Predictions of a model fitted to DFT for real and hypothetical materials (not calculations)

ML-r2SCAN meta-GGA run on Ta2Co on GaAs(110) finished: energy per unit interface area = 0.92 J m⁻²
ML-r²SCAN+rVV10 run on amorphous Pb72Al15B8Ba5 oxide (remark: a learned potential made the glass) finished: Young's modulus E = 34.5 GPa
ML-r²SCAN+rVV10 run on amorphous Te82As11Se4In3 (remark: a learned potential made the glass) finished: material density = 5.62 g/cm3
ML-r2SCAN meta-GGA run on Cr3GaMn2S8 (R-3m, No. 166) finished: effective mass (holes) = 2.22 m₀